crystal & functional & remark & result \\
\hline
In0.5Ga0.5As0.9375Sb0.0625–InAlAs (In content 18.75%) heterointerface on InP(001) & ML-HSE06 with spin–orbit coupling & this method failed a lab check & valence band offset of In0.5Ga0.5As0.9375Sb0.0625 with respect to In0.1875Al0.8125As 0.42 eV \\
Al0.3125Ga0.6875As0.875Sb0.125/In0.5Al0.5As on AlP(001) & ML-HSE06 with spin–orbit coupling & this method failed a lab check & valence band offset of Al0.3125Ga0.6875As0.875Sb0.125 with respect to In0.5Al0.5As 0.20 eV \\
AlGaSb (Al content 31.25%)–In0.5Al0.0625Ga0.4375Sb heterointerface on GaSb(001) & ML-HSE06 with spin–orbit coupling & this method failed a lab check & valence band offset of Al0.3125Ga0.6875Sb with respect to In0.5Al0.0625Ga0.4375Sb -0.27 eV \\
AlGaAs (Al content 62.5%)–ZnSTe (Te content 56.25%) heterointerface on InP(001) & ML-HSE06 with spin–orbit coupling & this method failed a lab check & valence band offset of Al0.625Ga0.375As with respect to ZnS0.4375Te0.5625 0.22 eV \\